Surrogate-model predictions

- 4H-silicon carbide, (Zn(C)–P(Si)) defect complex: estimated hybrid DFT (HSE06) pair binding energy for neutral pair from neutral constituents (positive if bound) 3.48 eV
- monoclinic hafnium oxide, (Ni(i)–Cu(i)) defect complex: ML-predicted hybrid DFT (HSE06) pair binding energy for Cu(i)•• + Ni(i)•• ⇌ (Cu(i)-Ni(i))•••• (positive if bound) -0.71 eV
- B1 magnesium oxide, (Cl(i)–Be(Mg)) defect complex: ML-hybrid DFT (HSE06) pair binding energy for Fermi level at the conduction band minimum (positive if bound) 1.19 eV
- 2H-aluminum nitride, (Sn(Al)–O(N)) defect complex: surrogate hybrid DFT (HSE06) pair binding energy for O(N)′ + Sn(Al)′ ⇌ (O(N)-Sn(Al))′′ (positive if bound) 1.76 eV
- beta-gallium oxide, (Te(O)–Cl(O)) defect complex: ML-hybrid DFT (HSE06) pair binding energy for Cl(O)• + Te(O)× ⇌ (Cl(O)-Te(O))• (positive if bound) 0.15 eV
- wurtzite GaN in P63mc, As on N's site next to F on N's site: surrogate hybrid DFT (HSE06) pair binding energy for As(N)× + F(N)× ⇌ (As(N)-F(N))× (positive if bound) 0.84 eV
- HfZrO4 (HZO) in No. 7, (Si(O)–Fe(Hf)) defect complex, ordered alloy: surrogate hybrid DFT (HSE06) pair binding energy for neutral pair from neutral constituents (positive if bound) 4.13 eV
- beta-Si3N4 in P63/m, As on N's site next to Hf on Si's site: ML-estimated hybrid DFT (HSE06) pair binding energy for As(N)× + Hf(Si)× ⇌ (As(N)-Hf(Si))× (positive if bound) -0.11 eV